Machine-learning estimates, not calculations

Calculations on Fm-3m Ag(110) on P4/mmm MnGa(001) with surrogate r²SCAN+rVV10 yield a work of separation (WoS) of 2.7 J/m2.

Calculations on a film of Ag2BaSnS4(001) [I222] on InTaO4(010) [P2/c] with surrogate r²SCAN+rVV10 yield a work of separation (WoS) of 0.7 J/m2.

Calculations on Fd-3m LaMg2(110) on F-43m ScPdSb(100) with surrogate r²SCAN+rVV10 (remark: this method failed a lab check: work of separation) yield a work of separation (WoS) of 1.84 J/m2.

With surrogate r²SCAN+rVV10, we obtain for a film of LiBr(100) [Fm-3m] on AlNbO4(20-1) [C2/m] a work of separation (WoS) of 0.48 J/m2.

Calculations on Au(111) on Nb2O5(100) (B-type pentoxide structure) with surrogate r²SCAN+rVV10 (remark: this method failed a lab check: a work of adhesion's change between two substrates) yield an interfacial cleavage energy of 0.62 J/m2.

Calculations on a film of NbSe2(0001) [P63/mmc] on B6P(0001) [R-3m] with surrogate r²SCAN+rVV10 (remark: this method failed a lab check: work of separation) yield a work of separation (WoS) of 1.75 J/m2.

With surrogate r²SCAN+rVV10, we obtain for a film of ThCu2P2(0001) [P-3m1] on CdS(10-10) [P63mc] a work of separation (WoS) of 0.94 J/m2.

Calculations on Fd-3m YPt2(111) on P-3m1 HfS2(0001) with surrogate r²SCAN+rVV10 (remark: this method failed a lab check: work of separation) yield a work of separation (WoS) of 1.45 J/m2.

With surrogate r²SCAN+rVV10, we obtain for a film of SrSn2As2(0001) [R-3m] on BiVO4(010) [C2/c] (remark: this method failed a lab check: work of separation) a work of separation (WoS) of 0.44 J/m2.

With surrogate r²SCAN+rVV10, we obtain for a film of Ti3SiC2(0001) [P63/mmc] on NbGa3(001) [I4/mmm] a work of separation (WoS) of 4.17 J/m2.

Calculations on a film of PtCoO2(01-12) [R-3m] on Ta2C(0001) [P-3m1] with surrogate r²SCAN+rVV10 yield a work of separation (WoS) of 4.45 J/m2.

Calculations on P63/mmc Co(10-10) on P-31m Ta2N(10-10) with surrogate r²SCAN+rVV10 yield a work of separation (WoS) of 4.01 J/m2.

With surrogate r²SCAN+rVV10, we obtain for a film of TaN(10-11) [P-6m2] on RbTmS2(0001) [R-3m] (remark: this method failed a lab check: work of separation) a work of separation (WoS) of 0.36 J/m2.

Calculations on P63/mmc LiO(0001) on Cmc21 Si2N2O(100) with surrogate r²SCAN+rVV10 yield a work of separation (WoS) of 1.08 J/m2.

With surrogate r²SCAN+rVV10, we obtain for a film of In(101) [I4/mmm] on Ti3AlN(110) [Pm-3m] a work of separation (WoS) of 2.84 J/m2.

Calculations on P42/mnm MgSb2O6(001) on R-3m AgScO2(01-12) with surrogate r²SCAN+rVV10 yield a work of separation (WoS) of 1.82 J/m2.